Surrogate-model predictions:

With ML-r2SCAN+rVV10, we obtain for RbSmSe2 [R-3m] (at 300 K) a lattice contribution to thermal conductivity in the isotopically pure limit of 3.4 W/m·K.
With ML-r²SCAN, we obtain for BaSrMgSeO6 [F-43m, #216] (temperature: 300 K) a lattice contribution to thermal conductivity in the isotopically pure limit of 4.8 W/m·K.
Calculations on LiMn4V3O12 [P6_3/m, #176] (temperature: 300 K) with ML-r2SCAN+U yield a lattice contribution to thermal conductivity in the isotopically pure limit of 2.45 W/m·K.
Calculations on SrY2Se2S2 [Pnma] (temperature: 300) with ML-r2SCAN+rVV10 yield a r2SCAN-BTE orientationally averaged lattice thermal conductivity at 300 K in the isotopically pure limit of 2.64 W/m·K.
Calculations on Rb5Hf2F13 [C2/m] (at 300 K) with ML-r²SCAN yield a lattice contribution to thermal conductivity in the isotopically pure limit of 0.74 W/m·K.
With ML-r2SCAN+rVV10, we obtain for Ag3VSe2O2 [Cmm2] (at 300 K) a lattice contribution to thermal conductivity in the isotopically pure limit of 0.62 W/m·K.
Calculations on Ag4(SeO4)Te [P2_13, #198] (temperature: 300 K) with ML-r²SCAN yield a lattice contribution to thermal conductivity in the isotopically pure limit of 0.53 W/m·K.
With ML-r²SCAN, we obtain for BaMg3TiN4 [Cm, #8] a r2SCAN-BTE orientationally averaged lattice thermal conductivity at 300 K in the isotopically pure limit of 8.7 W/m·K.
With ML-r²SCAN, we obtain for Cs2K4CdP2Te [R-3m, #166] (temperature: 300 K) a lattice contribution to thermal conductivity in the isotopically pure limit of 0.64 W/m·K.
Calculations on Ca4Mo2Se7O [P1, #1] with ML-r2SCAN+rVV10 yield a r2SCAN-BTE orientationally averaged lattice thermal conductivity at 300 K in the isotopically pure limit of 1.53 W/m·K.
Calculations on C10H12MnO4P [P-1, #2] (temperature: 300) with ML-r²SCAN yield a r2SCAN-BTE orientationally averaged lattice thermal conductivity at 300 K in the isotopically pure limit of 1.28 W/m·K.
Calculations on BaLuCuSe3 [Cmcm, #63] (temperature: 300 K) with ML-r2SCAN+rVV10 yield a lattice contribution to thermal conductivity in the isotopically pure limit of 2.34 W/m·K.
With ML-r²SCAN, we obtain for Tl2Sr2Pb2Mg3Ge4S16 [I-42d] a r2SCAN-BTE orientationally averaged lattice thermal conductivity at 300 K in the isotopically pure limit of 0.42 W/m·K.
With ML-r²SCAN, we obtain for Zr9V2Si3B2O32 [Pm, #6] (temperature: 300) a r2SCAN-BTE orientationally averaged lattice thermal conductivity at 300 K in the isotopically pure limit of 2.68 W/m·K.
Calculations on TaNiWO4F4 [C2/c, #15] (temperature: 300 K) with ML-r2SCAN+U yield a lattice contribution to thermal conductivity in the isotopically pure limit of 4.5 W/m·K.
With ML-r²SCAN, we obtain for KGdMo2O8 (potassium gadolinium double molybdate) [Pbcn, #60] a r2SCAN-BTE orientationally averaged lattice thermal conductivity at 300 K in the isotopically pure limit of 1.18 W/m·K.
Calculations on Cs2UI5Cl [I4mm, #107] (temperature: 300 K) with ML-r2SCAN+U+rVV10 yield a lattice contribution to thermal conductivity in the isotopically pure limit of 0.267 W/m·K.
With ML-r2SCAN+U, we obtain for Ni(NO3)2 [R-3] (at 300 K) a lattice contribution to thermal conductivity in the isotopically pure limit of 3.7 W/m·K.
Calculations on CsInTe2 [I4/mcm, #140] with ML-r2SCAN+rVV10 yield a r2SCAN-BTE orientationally averaged lattice thermal conductivity at 300 K in the isotopically pure limit of 1.40 W/m·K.
Calculations on CaSeO4 [Ima2] (temperature: 300) with ML-r²SCAN yield a r2SCAN-BTE orientationally averaged lattice thermal conductivity at 300 K in the isotopically pure limit of 1.94 W/m·K.
With ML-r²SCAN, we obtain for LuHg2BiClO4F [Pnma] a r2SCAN-BTE orientationally averaged lattice thermal conductivity at 300 K in the isotopically pure limit of 1.51 W/m·K.
With ML-r²SCAN, we obtain for Cs2K4Ge4Te2Pd5 [Fmmm, #69] (temperature: 300) a r2SCAN-BTE orientationally averaged lattice thermal conductivity at 300 K in the isotopically pure limit of 0.53 W/m·K.
With ML-r2SCAN+rVV10, we obtain for LiNdCl4 [I4_1/a, #88] (temperature: 300 K) a lattice contribution to thermal conductivity in the isotopically pure limit of 1.86 W/m·K.
With ML-r²SCAN, we obtain for OsGa5S8 [C2] a r2SCAN-BTE orientationally averaged lattice thermal conductivity at 300 K in the isotopically pure limit of 6.9 W/m·K.